Estimates for ideal, clean interfaces

PtSn(10$\bar{1}$1)/TiN(100); estimated r2SCAN+rVV10; work of separation: 2.04 J/m²